Rough figures, taken from calculations and perturbed at random.

We consider F_O-N_O in zircon-type hafnium orthosilicate (remark: the host may rearrange around F_O–N_O(-2)), for which the approximate DFT-HSE06 metastable (2-/1-) level relative to the valence band maximum is about 5.16 eV.
With approximate DFT-r2SCAN, the metastable (1-/0) level relative to the valence band maximum for the point defect C_B in zinc-blende boron nitride is about 4.8 eV.
Within the approximate DFT-HSE06 approximation, the metastable (2-/1-) level relative to the valence band maximum for Mg_In-Zn_In in bixbyite indium sesquioxide takes the value about 2.14 eV.
The value we adopt for the approximate DFT-r2SCAN metastable (3+/4+) level relative to the valence band maximum of In on Hf's site next to S on O's site in monoclinic HfO2 (P21/c) (remark: a level of In_Hf–S_O may be missing) is about -0.4 eV.
For N_O-Sn_Hf in monoclinic hafnium dioxide (P21/c), approximate DFT-HSE06 gives the metastable (0/1+) level relative to the valence band maximum as about 2.37 eV.
Based on approximate DFT-HSE06, the metastable (0/1+) level relative to the valence band maximum for F_i-F_i in 4H-carborundum (P63mc) is estimated at about 0.45 eV.
For C_Si-O_i in beta-trisilicon tetranitride (P63/m) (remark: C_Si–O_i can rearrange into a lower defect), the metastable (3-/2-) level relative to the valence band maximum at the approximate DFT-r2SCAN level of theory is about 5.82 eV.
Method: approximate DFT-HSE06; property: metastable (2-/1-) level relative to the valence band maximum; structure: Si_Y-Si_Y in bixbyite yttrium(III) oxide (remark: the host may rearrange around Si_Y–Si_Y(-2)); value: 5.01 eV.
Question: For F_O-Hf_Y in cubic yttrium(III) oxide, what is the metastable (0/1+) level relative to the valence band maximum in approximate DFT-HSE06? Answer: about 4.84 eV.
If approximate DFT-HSE06 is used for the point defect V_Zr in monoclinic zirconium oxide (P21/c) (remark: the host may rearrange around v_Zr(-1); v_Zr can rearrange into a lower defect), the resulting metastable (2-/1-) level relative to the valence band maximum is 2.17 eV.
With the approximate DFT-r2SCAN functional, the metastable (0/1+) level relative to the valence band maximum for Al_Ga-V_O in InGaZnO4 (indium gallium zinc oxide) (P2/m, an ordered alloy) works out to 1.04 eV.
We report the approximate DFT-r2SCAN metastable (0/1+) level relative to the valence band maximum for As on Si's site next to interstitial Cl in diamond cubic Si (Fd-3m) as about -0.34 eV.
The entry for Ca_Hf-S_O in monoclinic hafnium dioxide (remark: Ca_Hf–S_O(+4) may not be converged) records the approximate DFT-HSE06 metastable (4+/5+) level relative to the valence band maximum as about 0.2 eV.
What does approximate DFT-r2SCAN give for the metastable (4-/3-) level relative to the valence band maximum of Mg_Hf-Mg_Hf in HfZrO4 (hafnium zirconate) (Pc, an ordered alloy) (remark: Mg_Hf–Mg_Hf(-4) can rearrange into a lower defect; Mg_Hf–Mg_Hf(-4) may not be converged)? about 0.88 eV.
The short answer is that the approximate DFT-HSE06 metastable (0/1+) level relative to the valence band maximum for N_O-Si_Hf in HfZrO4 (hafnium zirconate) (Pc, an ordered alloy) is 2.99 eV.
For Si_Ga-O_i in β-gallia (C2/m), the metastable (1-/0) level relative to the valence band maximum at the approximate DFT-HSE06 level of theory is 2.61 eV.
For F_O-Y_Zr in HfZrO4 (hafnium zirconate) (Pc, an ordered alloy), the metastable (1-/0) level relative to the valence band maximum at the approximate DFT-HSE06 level of theory is about 5.68 eV.
